compound, space group, system, theory, remark, result
BaO₅Sr₄, R3m, -, ML-hybrid DFT (HSE06), -, optical permittivity ε_opt 3.44
PdTl, P63/mmc, -, "ML-r2SCAN, quasi-harmonic to first order", -, r2SCAN-calculated average linear thermal expansivity at T = 300 K 15.7 ppm/°C
BaCu₂O₂(100) [I4₁/amd]/SrBiO₃(101̄) [P2₁/c] junction, -, -, ML-r2SCAN+rVV10, this method failed a lab check, work of separation 1.38 J/m²
Ba₂OSe, P4/nmm, "fluorine substitutional on selenium, growth conditions most conducive to defect formation", ML-r2SCAN+rVV10 with HSE06 band edges, further charges may be stable, formation energy for EF in the middle of the band gap -0.53 eV
AgGaO2, R-3m, N on O's site, ML-r2SCAN with HSE06 band edges, further charges may be stable, acceptor ionization energy (0/-) 0.73 eV
Al0.75Ga0.25As/GaAs0.125P0.875 on GaP(001), -, -, ML-HSE06 + SOC, this method failed a lab check, CBO (second layer − the first layer) 0.39 eV
glassy Fe₇₁Zr₆B₂₃, -, -, ML-DFT (r2SCAN), a learned potential made the glass, mass density (ρ) 7.23 g/cm3
N₂O₇Zr, Pc, -, ML-r2SCAN+rVV10, -, hole eff. mass 9.8 mₑ